Estimates, from a fitted model

At room temperature the ML-estimated energy of formation of the thorium sodium chloride ThNa3Cl7 (space group P21/m, #11) is approximately -2.1 eV atom⁻¹.